Estimates, from a fitted model

For each compound: ML-estimated thermal conductivity [W/(m K)]; ML-estimated formation enthalpy [eV/atom]; ML-estimated Debye temperature θ_D [K]; ML-estimated volume per atom [Å³]
HgCd2Te3: 1.1 -0.38 149 34
MgBiSeO: 2.2 -1.41 230 19.5
BaEuBiO: 1.3 -2.13 172 29
Hg3I2O2: 0.63 -0.48 109 25
LiKV2O6: 2.0 -2.43 331 14.4
AsVRu: 10 -0.43 350 14.8
Ce2GeN2O2: 4.0 -2.29 386 15.5
Dy1.98Ca0.02O3: 7.0 -3.88 387 15.1
Sr3Re2O7: 4.4 -2.54 424 13.3
Li2Ba2Gd4SnS11: 0.9 -2.01 268 23
PPdPt: 13 -0.54 206 14.5
GdCuSb: 3.1 -0.77 275 22
Al2Pd: 100 -0.65 356 16.7
Au2Te4O11: 2.3 -0.89 272 13.9
Ni0.98Rh0.02Se2 (Pnnm): 3.8 -0.35 298 17.8
TaTl3SnSe5: 0.33 -0.55 125 29
Ag3PSe3: 0.31 -0.15 132 23
Al1.81Cu0.19Se2.8: 2.0 -1.05 263 24
RbAgI2 (I4/mcm): 0.34 -1.01 107 39
Hg0.9Cd0.1Cl2: 0.49 -0.83 119 28
CdSnGeS4: 0.9 -0.54 223 24
AuCoSn: 19 -0.06 245 16.4
Ge6Nd3Sb5: 11 -0.59 262 24
Rb4Co2HgBr10: 0.50 -1.34 132 32